# Estimates from a network trained on simulations for known or invented materials (not calculations)

According to ML-r2SCAN and r2SCAN+rVV10, PoGe4Te3S3 (P-3m1) has an ionic dielectric constant of 146.